Machine-learning estimates, not calculations

[estimated hybrid DFT (HSE06)] 4H-SiC in P63mc, Ga on Si's site next to vanadium (V, which isn't a vacancy) on Si's site: association energy (Fermi level at the conduction band minimum, energy released on pairing) = -0.48 eV
[surrogate hybrid DFT (HSE06)] ferroelectric orthorhombic hafnium oxide, beryllium–nickel complex (Be_i–Ni_i): association energy (Be_i^2+ + Ni_i^2+ ⇌ (Be_i-Ni_i)^4+, energy released on pairing) = -0.54 eV